Task: estimate the ML-HSE result for AsH4C2IN4 (space group P21/c, monoclinic).
Answer: predicted band-gap energy 4.34 eV

Q: What does ML-r²SCAN give for N3ScZn3 (space group P63/mmc, hexagonal)?
A: The predicted band-gap energy is 0.96 eV.

Q: What does an ML model of a dielectric-dependent hybrid + spin-orbit coupling give for SrTiO3/SrSnO3, coherently strained to (001)-oriented LaInO3 (remark: this method failed a lab check)?
A: The Ec(second layer) - Ec(first layer) is -0.13 eV.

Task: estimate the ML-r²SCAN with HSE06 band edges result for ScCu on InAlP2(001) (remark: this method failed a lab check).
Answer: barrier height ΦBn 0.80 eV

Task: estimate the ML-r²SCAN result for the (0 0 1) surface plane of BiBr2Re4S8 (space group P-1, triclinic) (from the bulk band edges).
Answer: ionisation energy 5.87 eV

Q: What does ML-r²SCAN+rVV10 give for amorphous Se76Al24 oxide (remark: a learned potential made the glass)?
A: The ρ is 3.87 g/cc.

Q: What does ML-r²SCAN give for the (1 0 0) surface plane of C2GeN4 (space group Pn-3m, cubic) (from the bulk band edges)?
A: The ionisation energy is 7.68 eV.

Task: estimate the ML-r²SCAN+D3 result for non-crystalline Se72Si2Te8Y18 (remark: a learned potential made the glass).
Answer: formation energy per atom -0.54 eV per atom

Task: estimate the ML-r²SCAN+rVV10 result for AgBa12Rh5 (space group C2/m, monoclinic).
Answer: predicted band-gap energy 0.00 eV

Q: What does ML-r²SCAN with HSE06 band edges give for F on S's site in Cu2CdSiS4 (space group Pmn21) (in the growth that favours it most) (remark: further charges may be stable)?
A: The defect formation energy E^f for a mid-gap Fermi level is 1.52 eV.

Q: What does ML-HSE06 + spin-orbit coupling give for InAsP (P content 56.25%)/InGaAs (In content 62.5%), coherently strained to (001)-oriented GaSb (remark: this method failed a lab check)?
A: The Ec(second layer) - Ec(first layer) is -0.23 eV.

Task: estimate the ML-r²SCAN+rVV10 with HSE06 band edges result for monolayer α-In2Se3 (tetrahedral In down) on Co(10-10) (remark: this method failed a lab check).
Answer: barrier height ΦBn 0.20 eV

Task: estimate the ML-r²SCAN with HSE06 band edges result for a VSn2 contact on O-terminated diamond(100) (remark: this method failed a lab check).
Answer: barrier height ΦBn 3.29 eV

Q: What does ML-HSE give for O9Si4Sr (space group C2/m, monoclinic)?
A: The predicted band-gap energy is 6.51 eV.

Task: estimate the ML-r²SCAN result for the (0 0 1) surface plane of TcTiV (space group Cmcm, orthorhombic).
Answer: electron work function 4.42 eV

Task: estimate the ML-r²SCAN result for ScNi2Ga (space group R3m).
Answer: Drude plasma frequency 5.02 eV

Task: estimate the ML-r²SCAN+rVV10 result for the (411) surface of La5Y4Te (space group Immm).
Answer: electron work function 3.11 eV

Task: estimate the ML-r²SCAN+rVV10 result for amorphous C65H35 at 1.698 g/cm³ (remark: a learned potential made the glass).
Answer: elastic modulus (E) 97 GPa

Q: What does ML-r²SCAN give for Ca3N4SrTi (space group Cm, monoclinic) (300 K)?
A: The κ_lat without phonon-isotope scattering is 4.2 W/(m·K).

Q: What does ML-r²SCAN+rVV10 give for the (100) surface of Na2MgHfS4 (space group P2/m)?
A: The E_surf is 0.63 J m⁻².

Q: What does ML-r²SCAN+D3 give for amorphous Sb16As12Te72 (remark: a learned potential made the glass)?
A: The formation energy per atom is 0.07 eV per atom.

Task: estimate the ML-r²SCAN+rVV10 with HSE06 band edges result for Cmcm InVO4(011) on 6H SiC(0001)B.
Answer: Ev(film) - Ev(substrate) -2.24 eV

Q: What does ML-r²SCAN+rVV10 give for Ga(010) in contact with MoN-terminated MoN(11−20) (remark: this method failed a lab check)?
A: The work of interfacial separation per unit area is 2.49 J m⁻².

Q: What does ML-DD-RSH-CAM give for an arsenic vacancy in As4Ga2SnZn (space group I-42m, tetragonal) (remark: further charges may be stable)?
A: The transition level ε(0/1-) measured from the VBM is 0.83 eV.

Task: estimate the ML-r²SCAN result for Ni5Bi (space group P-6).
Answer: Drude plasma frequency 3.39 eV

Task: estimate the ML-r²SCAN result for In2ScZr5 (space group Pbam, orthorhombic).
Answer: Drude plasma frequency 2.61 eV

Q: What does ML-r²SCAN give for F20Mg3Zn7 (space group P2/m, monoclinic) (remark: without LO-TO splitting)?
A: The highest-frequency Γ mode without LO–TO splitting is 561 cm⁻¹.

Task: estimate the ML-r²SCAN result for O5SbScSr (space group C2/c, monoclinic).
Answer: me* 0.50 mₑ

Q: What does ML-HSE give for As2CuO7Pd (space group C2, monoclinic)?
A: The predicted band-gap energy is 2.62 eV.

Task: estimate the ML-r²SCAN+rVV10 result for Cu20Pd37Sb3Te2 (space group P-3m1, trigonal).
Answer: formation energy from the elements -0.17 eV per atom

Q: What does ML-r²SCAN with HSE06 band edges give for Mg on Al's site in Al2SiO5 (space group Pnnm) (remark: further charges may be stable)?
A: The transition level ε(0/1-) measured from the VBM is 2.18 eV.

Task: estimate the ML-r²SCAN+rVV10 with HSE06 band edges result for fluorine substituting for sulfur in zinc phosphorus trisulfide (space group C2/m, monoclinic) (growth conditions giving the lowest defect formation energy) (remark: further charges may be stable).
Answer: defect formation energy E^f for a mid-gap Fermi level 1.14 eV